Estimated by a model fitted to DFT

compound; functional; remark; work of separation [J/m²]
I41md NbAs(001) on Cmcm CaAg(010); ML-estimated r2SCAN+rVV10; -; 2.05
cubic ScSb(100)/hexagonal Mo2GaC(10-12) junction; ML-estimated r2SCAN+rVV10; -; 1.83
tetragonal Nb5Te4(100)/cubic Cs2GeF6(110) junction; ML-estimated r2SCAN+rVV10; this method failed a lab check: work of separation; 0.19
Immm V3B4(001) on Fm-3m Co2MnGa(110); ML-estimated r2SCAN+rVV10; -; 4.81
F-43m YPtSb(110) on Pnma Ca3AsN(100); ML-estimated r2SCAN+rVV10; -; 1.45
fcc Co(100)/hexagonal ScB2(0001) junction; ML-estimated r2SCAN+rVV10; -; 5.41
cubic Ag2O(100)/A-type Nd2O3(0001) junction; ML-estimated r2SCAN+rVV10; -; 1.32
1T'-MoTe2(001)/rhombohedral Y2C(10-14) junction; ML-estimated r2SCAN+rVV10; -; 1.41
α-CdP2(100)/tetragonal HfO2(100) junction; ML-estimated r2SCAN+rVV10; -; 0.97
bcc Cs(100)/cubic Cu3Au(100) junction; ML-estimated r2SCAN+rVV10; -; 1.1
Ce(001) on HfSi2(111) (C49 structure); ML-estimated r2SCAN+rVV10; this method has passed no lab check, and failed one on pairs that react; 3.02
hexagonal Ru(10-10)/trigonal AgScSe2(10-10) junction; ML-estimated r2SCAN+rVV10; this method failed a lab check: work of separation; 2.34